Surrogate-model predictions

- cubic SiGe(110)/orthorhombic Bi2Al4O9(010): surrogate r²SCAN+rVV10 work of separation 0.96 J/m²
- trigonal SiTe2(0001)/tetragonal Ta2Si(101): surrogate r²SCAN+rVV10 work of separation 2.15 J/m²
- P63/mmc Ti3Al(0001) on Fm-3m NdSe(100): surrogate r²SCAN+rVV10 work of separation 2.04 J/m²
- cubic SrMg(110)/monoclinic Ca3WO6(10-1): surrogate r²SCAN+rVV10 (remark: this method failed a lab check: work of separation) work of separation 1.77 J/m²
- cubic NiSi2(111)/tetragonal In(101): surrogate r²SCAN+rVV10 work of separation 1.3 J/m²
- I4/mmm In(110) on Pnma SrGd2O4(100): surrogate r²SCAN+rVV10 (remark: this method failed a lab check: work of separation) work of separation 0.83 J/m²
- rhombohedral Sb(0001)/cubic LaNi2(111): surrogate r²SCAN+rVV10 work of separation 1.7 J/m²
- P63/mmc V2GaC(0001) on F-43m DyNiSb(110): surrogate r²SCAN+rVV10 (remark: this method failed a lab check: work of separation) work of separation 3.2 J/m²
- tetragonal AgLaOS(102)/orthorhombic PbBi2S4(001): surrogate r²SCAN+rVV10 work of separation 1.06 J/m²
- P-3m1 BaMg2Bi2(10-11) on Fddd RuGa2(111): surrogate r²SCAN+rVV10 work of separation 1.32 J/m²
- Sn(100) bonded to PdSi(111): surrogate r²SCAN+rVV10 (remark: this method has passed no lab check, and failed one on pairs that react) work of separation 1.54 J/m²
- Ni(001) bonded to rutile-structured TiO2(100): surrogate r²SCAN+rVV10 (remark: this method failed a lab check: a work of adhesion's change between two substrates) work of separation 1.46 J/m²
- cubic RuAl(111)/hexagonal ZnS(0001)A: surrogate r²SCAN+rVV10 (remark: this method failed a lab check: work of separation) work of separation 2.24 J/m²
- hexagonal MgB2(0001)/cubic NdMg2(111): surrogate r²SCAN+rVV10 work of separation 4.05 J/m²
- tetragonal Ga2Te5(101)/orthorhombic Sr2Sn(001): surrogate r²SCAN+rVV10 work of separation 1.22 J/m²
- cubic FeNi3(111)/cubic PbS(110): surrogate r²SCAN+rVV10 (remark: this method failed a lab check: work of separation) work of separation 1.66 J/m²
- Pnma Co2Si(101) on P6/mmm ScB2(11-20): surrogate r²SCAN+rVV10 work of separation 4.74 J/m²
- cubic Ni3Ge(110)/rhombohedral BaTiF6(01-12): surrogate r²SCAN+rVV10 (remark: this method failed a lab check: work of separation) work of separation 0.81 J/m²
- cubic RbI(100)/orthorhombic GdAlO3(100): surrogate r²SCAN+rVV10 work of separation 0.42 J/m²
- P21/c TaON(111) on Ima2 Ba2In2O5(100): surrogate r²SCAN+rVV10 work of separation 1.79 J/m²
- P63/mmc Ti3AlC2(0001) on Pna21 ZnGeN2(100): surrogate r²SCAN+rVV10 (remark: this method failed a lab check: work of separation) work of separation 4.19 J/m²
- cubic NbO(100)/rhombohedral Ti5Al2C3(0001): surrogate r²SCAN+rVV10 work of separation 3.62 J/m²
- Pt(001) bonded to CaO(110): surrogate r²SCAN+rVV10 (remark: this method failed a lab check: a work of adhesion's change between two substrates) work of separation 2.07 J/m²
- P6/mmm VB2(10-11) on P63/mmc Ru2B3(10-12): surrogate r²SCAN+rVV10 work of separation 3.6 J/m²
- orthorhombic Ag3PS4(010)/tetragonal CuPN2(110): surrogate r²SCAN+rVV10 work of separation 0.82 J/m²
- hexagonal YCo5(0001)/TiSi2(010) [Cmcm]: surrogate r²SCAN+rVV10 work of separation 4.53 J/m²
- tetragonal IrO2(101)/cubic Rh2P(111): surrogate r²SCAN+rVV10 work of separation 2.15 J/m²
- rhombohedral TlSbTe2(11-20)/orthorhombic OsP2(001): surrogate r²SCAN+rVV10 work of separation 1.12 J/m²
- Pd(001) bonded to MgF2(110): surrogate r²SCAN+rVV10 (remark: this method failed a lab check: a work of adhesion's change between two substrates) work of separation 0.63 J/m²
- orthorhombic PtSi(101)/rhombohedral NaRhO2(0001): surrogate r²SCAN+rVV10 (remark: this method failed a lab check: work of separation) work of separation 1.04 J/m²
- tetragonal Mo2N(101)/cubic Cs(100): surrogate r²SCAN+rVV10 work of separation 1.1 J/m²
- orthorhombic Pd3B(110)/monoclinic CaGa4O7(20-1): surrogate r²SCAN+rVV10 (remark: this method failed a lab check: work of separation) work of separation 1.29 J/m²